Predictions of a model fitted to DFT for possibly hypothetical materials (not calculations).

- In0.0625Al0.625Ga0.3125As0.9375P0.0625/InP on InP(110): ML-HSE06+SOC (remark: this method failed a lab check) hole barrier from the first layer into the second 0.3 eV
- ZnMgSe (Zn fraction 0.75)/AlGaAs (Al fraction 0.9375) heterojunction, strained to GaAs (110): ML-HSE06+SOC (remark: this method failed a lab check) hole barrier from the first layer into the second -0.7 eV
- AlSb/In₀.₄₃₇₅Ga₀.₅₆₂₅As₀.₁₂₅Sb₀.₈₇₅ heterojunction, strained to InAs (110): ML-HSE06+SOC (remark: this method failed a lab check) hole barrier from the first layer into the second -0.5 eV
- GaN/Mg₀.₃₁₂₅Cd₀.₁₂₅Zn₀.₅₆₂₅O heterojunction, strained to GaN (0001): ML-HSE06+SOC (remark: this method failed a lab check) hole barrier from the first layer into the second 0.2 eV